a (010)-oriented B(SeH)Se surface (No. 29) was studied in ML-r2SCAN, where its E$_{vac}$ − E$_{VBM}$ equals 5.57 eV. A mercury antisite on the sodium site in Na$_2$HgSiTe$_4$ (No. 121) was studied in ML-HSE06 (remark: further charges may be stable), where its (1+/0) donor level above the valence band equals 1.10 eV. Within ML-r2SCAN, Y$_2$GaFe$_4$Sn$_2$ (No. 160) is found to have a shear modulus of elasticity of 45.1 GPa. The (01-12) surface of KPbInMoO6 (R3) (from the bulk band edges) was studied in ML-HSE06, where its E$_{vac}$ − E$_{VBM}$ equals 6.22 eV. Within ML-r2SCAN+rVV10, a (0001)-oriented ordered CrTeI$_{0.5}$Br$_{0.5}$ surface (No. 156) is found to have a surface energy σ of 0.14 J m-2. KGeAsTe3 (Pm) (at 300 K) was studied in ML-r2SCAN+rVV10, where its κ$_{lat}$ without phonon-isotope scattering equals 0.70 W/(m K). Within ML-r2SCAN, the (11-1) surface of Ca8TaSb2N5 (C2) (from the bulk band edges) is found to have an E$_{vac}$ − E$_{VBM}$ of 2.87 eV. As$_{54}$S$_{46}$ glass was studied in ML-r2SCAN+D3 (remark: a learned potential made the glass), where its estimated gap without tail states equals 1.84 eV. Within an ML model of a learned potential, Se$_{58}$Ge$_{42}$ glass is found to have a ρ$_{mass}$ of 4.47 g/cm^3. Cs$_2$Be$_2$S$_3$ (No. 12) was studied in ML-r2SCAN, where its average lattice thermal conductivity κ$_L$ at 300 K without isotope scattering (Boltzmann transport equation, r2SCAN) equals 1.35 W/(m K). a (10-11)-oriented In$_6$Cu$_2$Sb$_7$ surface (No. 156) was studied in ML-r2SCAN, where its E$_{vac}$ − E$_F$ equals 4.64 eV. Within ML-r2SCAN+rVV10, Ta$_2$O$_5$-doped TeO$_2$ glass (15.6 mol% Ta$_2$O$_5$) (remark: a learned potential made the glass) is found to have a mass density ρ$_m$ of 6.10 g/cm^3.